formula	theory	remark	hole barrier [eV]
film of Pt3In on Ga2AsSb(001)	ML-r2SCAN with HSE06 band edges	this method failed a lab check	0.2